Datasheet — Zr4GaSe8
ML-estimated energy gap ........ 1.0 electron volts

Datasheet — SrSi3Ag (space group I4mm)
ML-estimated Debye characteristic temperature ........ 413 kelvins

Datasheet — Ho6Si6PtO23
ML-estimated stiffness coefficient C11 ........ 340 GPa

Datasheet — Ba0.1Ca0.9Mn2P2
ML-estimated energy gap ........ 0.8 electron volts

Datasheet — GdInS3
ML-estimated energy of formation ........ -1.50 eV/atom

Datasheet — La0.42Bi1.58Te3
ML-estimated energy gap ........ 0.23 electron volts

Datasheet — Pr0.09Sr0.91O6
ML-estimated φ ........ 8.8 eV

Datasheet — Rb0.17K0.51Ag0.3InTe2 (I-42d)
ML-estimated room-temperature thermal conductivity ........ 0.465 W/(m K)